# Neural-network predictions for possibly hypothetical materials

Ge4 O26 Ra3 Ta6 [P6̄2m] | ML-r2SCAN | static ε_r 29.2
Im-3m V(110) on P-4m2 AlGaAs2(112) [zincblende (110)] | ML-r2SCAN+rVV10 with HSE06 band edges (remark: this method failed a lab check) | n-type SBH 0.60 eV
Ag2 As2 Cr5 Cs1 S10 [I4̄2m], point defect V_{S}⁰, under sulfur-rich conditions | ML-r2SCAN | ΔE_f 1.96 eV
HgSc2S4 [P-62m] | ML-HSEsol | estimated energy band gap 1.56 eV
monolayer WSe2 on Zn(0001) | ML-r2SCAN+rVV10 with HSE06 band edges (remark: this method failed a lab check) | n-type SBH 0.72 eV
Ag1 N4 Re1 Sr2 [Pmn2₁] | ML-r2SCAN | estimated energy band gap 2.15 eV
C₂₀H₂₈CoN₄O₁₂ [P1̄] | ML-r2SCAN+rVV10 | estimated energy band gap 1.64 eV
SrZr2Ge4PdRh2 [Cm] | ML-r2SCAN | compression modulus 116 GPa
Si3 Y2 Zn2 [Amm2] | ML-r2SCAN | intraband plasma frequency 2.97 eV
Br2 Cl8 K6 Mg1 Pb1 [Pmma] | ML-r2SCAN | estimated energy band gap 4.32 eV
Al1 Fr1 S4 Sb1 [P1̄] | ML-r2SCAN+rVV10 | m_e* 1.28 m₀
BaSr2MgSi2O8 [P-3m1] | ML-r2SCAN | high-frequency dielectric constant ε_∞ 3.15
C₈H₆Br₂O [P2₁2₁2₁], (310) surface | ML-r2SCAN | VBM depth below vacuum 5.74 eV
Ca9 Si2 Y3 Zr3 [P6̄2m] | ML-r2SCAN | ΔH_f -0.07 eV/atom
S16 Se13 Ti2 W8 [P1̄], Se–S antisite pair, charge: 0 | ML-r2SCAN+rVV10 | formation energy of a pair of neighbouring anti-site defects -0.02 eV
Si–La–O–N glass (31.1 at.% Si, 5.5 at.% La, 49.5 at.% O and 14 at.% N) | ML-r2SCAN+rVV10 (remark: a learned potential made the glass) | material density 3.20 g/cm^3